| crystal | symmetry | case | theory | remark | result |
|---|---|---|---|---|---|
| orthorhombic TiLa2O5 | - | In_{i} defect | an ML model of the study of a defect (r2SCAN, against HSE06's band edges) | further charges may be stable | defect formation energy E_f (E_F at midgap, most favorable chemical potentials) 1.05 eV |
| SnAg2TeS2 | Imm2, #44 | Pb_{Te} defect, Δμ at the growth limit of lowest defect ΔH_f | ML-r2SCAN+rVV10 with HSE06 band edges | further charges may be stable | defect formation energy at mid-gap 1.38 eV |
| Cd3ZnTe4 | P-43m, #215 | V_{Zn} defect, Δμ at the growth limit of lowest defect ΔH_f | ML-r2SCAN with HSE06 band edges | further charges may be stable | defect formation energy at mid-gap 0.90 eV |
| ZnO | P6_3mc, #186 | Pd_{Zn} defect, Δμ at the growth limit of lowest defect ΔH_f | ML-r2SCAN with HSE06 band edges | further charges may be stable | defect formation energy at mid-gap 2.29 eV |
| HgSe | P3_221, #154 | N_{Se} defect, Δμ at the growth limit of lowest defect ΔH_f | ML-r2SCAN+rVV10 with HSE06 band edges | further charges may be stable | defect formation energy at mid-gap 3.89 eV |
| NpNa2CsO5 | Immm, #71 | Cs_{i} defect, Δμ at the growth limit of lowest defect ΔH_f | ML-r2SCAN with HSE06 band edges | further charges may be stable | defect formation energy at mid-gap 1.75 eV |
| BeSiAsP | Cc, #9 | Al_{Si} defect | an ML model of the study of a defect (r2SCAN, against HSE06's band edges) | further charges may be stable | defect formation energy E_f (E_F at midgap, most favorable chemical potentials) 0.19 eV |
| TiMgO3 | R-3, #148 | H_{i} defect, Δμ at the growth limit of lowest defect ΔH_f | ML-r2SCAN with HSE06 band edges | further charges may be stable | defect formation energy at mid-gap 0.40 eV |
| ZnCd3Se4 | Pmn21 | Co on Cd's site, in the growth that favours it most | ML-r2SCAN+rVV10 with HSE06 band edges | further charges may be stable | defect formation energy at mid-gap 0.18 eV |
| ZnAg2GeTeSe3 | Cm, #8 | V_{Zn} defect, Δμ at the growth limit of lowest defect ΔH_f | ML-r2SCAN+rVV10 with HSE06 band edges | further charges may be stable | defect formation energy at mid-gap 0.68 eV |
| Be3Rb6Sb2P2 | Fm-3m, #225 | V_{Rb} defect, Δμ at the growth limit of lowest defect ΔH_f | ML-r2SCAN+rVV10 with HSE06 band edges | further charges may be stable | defect formation energy at mid-gap 0.58 eV |
| ZnMgSi2As4 | I-4, #82 | Ge_{As} defect, Δμ at the growth limit of lowest defect ΔH_f | ML-r2SCAN with HSE06 band edges | further charges may be stable | defect formation energy at mid-gap 1.01 eV |
| V2O5 | Cc | Ru on V's site, in the growth that favours it most | ML-r2SCAN with HSE06 band edges | further charges may be stable | defect formation energy at mid-gap 0.95 eV |
| SrBa3O4 | Cmmm, #65 | Pt_{Sr} defect, Δμ at the growth limit of lowest defect ΔH_f | ML-r2SCAN with HSE06 band edges | further charges may be stable | defect formation energy at mid-gap 1.74 eV |
| Ga2InAs3 | Cc, #9 | Si_{Ga} defect | an ML model of the study of a defect (r2SCAN+rVV10, against HSE06's band edges) | further charges may be stable | defect formation energy E_f (E_F at midgap, most favorable chemical potentials) 0.14 eV |
| SrS3 | P-42_1m, #113 | N_{S} defect, Δμ at the growth limit of lowest defect ΔH_f | ML-r2SCAN with HSE06 band edges | further charges may be stable | defect formation energy at mid-gap 3.00 eV |
| Ta6Ca4O19 | I23, #197 | Mo_{Ta} defect | an ML model of the study of a defect (r2SCAN, against HSE06's band edges) | further charges may be stable | defect formation energy E_f (E_F at midgap, most favorable chemical potentials) -0.35 eV |
| C12H13N3O5 | P-1, #2 | Pb_{C} defect | an ML model of the study of a defect (r2SCAN, against HSE06's band edges) | further charges may be stable | defect formation energy E_f (E_F at midgap, most favorable chemical potentials) 2.31 eV |
| cubic Mg3P2 | - | H_{P} defect, Δμ at the growth limit of lowest defect ΔH_f | ML-r2SCAN with HSE06 band edges | further charges may be stable | defect formation energy at mid-gap 1.25 eV |
| Na5Pr4Si4O16F | I-4 | N on O's site, in the growth that favours it most | ML-r2SCAN with HSE06 band edges | further charges may be stable | defect formation energy at mid-gap 1.59 eV |
| Al2ZnO4 | Fd-3m, #227 | H_{i} defect, Δμ at the growth limit of lowest defect ΔH_f | ML-r2SCAN with HSE06 band edges | further charges may be stable | defect formation energy at mid-gap 1.88 eV |
| FeAsP | P21/c | N on P's site, in the growth that favours it most | ML-r2SCAN with HSE06 band edges | further charges may be stable | defect formation energy at mid-gap 2.65 eV |
| Ag2BeSiO4 | P-1 | Be on Ag's site, in the growth that favours it most | ML-r2SCAN with HSE06 band edges | further charges may be stable | defect formation energy at mid-gap 1.99 eV |
| InMnYTe3 | Pnma, #62 | Re_{Mn} defect, Δμ at the growth limit of lowest defect ΔH_f | ML-r2SCAN+rVV10 with HSE06 band edges | further charges may be stable | defect formation energy at mid-gap 2.10 eV |
| Cu2Mg6P2Se5S5 | Pnma, #62 | S_{P} defect, Δμ at the growth limit of lowest defect ΔH_f | ML-r2SCAN+rVV10 with HSE06 band edges | further charges may be stable | defect formation energy at mid-gap 2.40 eV |
| Mg2IrO4 | Cmmm | O on Mg's site, in the growth that favours it most | ML-r2SCAN with HSE06 band edges | further charges may be stable | defect formation energy at mid-gap 2.87 eV |
| Al3CuAs2Se2 | P-4m2, #115 | Mg_{Cu} defect, Δμ at the growth limit of lowest defect ΔH_f | ML-r2SCAN with HSE06 band edges | further charges may be stable | defect formation energy at mid-gap 0.62 eV |
| Lu2TiO5 | Pnma | Sc on Lu's site, in the growth that favours it most | ML-r2SCAN with HSE06 band edges | further charges may be stable | defect formation energy at mid-gap 0.31 eV |
| InP | F-43m, #216 | B_{P} defect | an ML model of the study of a defect (r2SCAN+rVV10, against HSE06's band edges) | further charges may be stable | defect formation energy E_f (E_F at midgap, most favorable chemical potentials) 3.05 eV |
| SnPtSe | Pca2_1, #29 | Pd_{Se} defect, Δμ at the growth limit of lowest defect ΔH_f | ML-r2SCAN with HSE06 band edges | further charges may be stable | defect formation energy at mid-gap 1.60 eV |
| AlGa3As4 | P-43m, #215 | Ge_{As} defect | an ML model of the study of a defect (r2SCAN+rVV10, against HSE06's band edges) | further charges may be stable | defect formation energy E_f (E_F at midgap, most favorable chemical potentials) 0.27 eV |
| Ti2Sn3O10 | P42/mnm | O vacancy, in the growth that favours it most | ML-r2SCAN with HSE06 band edges | further charges may be stable | defect formation energy at mid-gap 0.01 eV |